{"compound": "Bi3Cu5Pb8Pd19Sn3", "space_group": "I-4m2", "method": "ML-r2SCAN", "real relative permittivity (n² − k²) at 633 nm": -8.6}
{"compound": "Ga2Pt8Ta", "space_group": "C2/m", "method": "ML-r2SCAN", "real relative permittivity (n² − k²) at 633 nm": 3.8}
{"compound": "AuBi7Nb9Ti7W7", "space_group": "C2", "method": "ML-r2SCAN", "real relative permittivity (n² − k²) at 633 nm": 5.6}
{"compound": "Ge3PdTi12", "space_group": "P4_3", "method": "ML-r2SCAN", "real relative permittivity (n² − k²) at 633 nm": -4.7}
{"compound": "Ba3Ga2In4Mg2", "space_group": "P-3m1", "method": "ML-r2SCAN", "real relative permittivity (n² − k²) at 633 nm": -1.0}
{"compound": "Ag2ZnIn7", "space_group": "I4/mmm", "method": "ML-r2SCAN", "real relative permittivity (n² − k²) at 633 nm": -33.8}
{"compound": "Ga2HfSc6", "space_group": "C2/m", "method": "ML-r2SCAN", "real relative permittivity (n² − k²) at 633 nm": -0.5}
{"compound": "CrMo2Pd8", "space_group": "C2/m", "method": "ML-r2SCAN", "real relative permittivity (n² − k²) at 633 nm": -6.3}
{"compound": "Er5Ir3Sn2", "space_group": "I2_13", "method": "ML-r2SCAN", "real relative permittivity (n² − k²) at 633 nm": 5.9}
{"compound": "In3Ir12Sn", "space_group": "P4/mmm", "method": "ML-r2SCAN", "real relative permittivity (n² − k²) at 633 nm": -7.1}
{"compound": "InNRa2Zn", "space_group": "P2_1/m", "method": "ML-r2SCAN+rVV10", "real relative permittivity (n² − k²) at 633 nm": 2.6}
{"compound": "Ca2Ge3Zn", "space_group": "Fmmm", "method": "ML-r2SCAN", "real relative permittivity (n² − k²) at 633 nm": 8.3}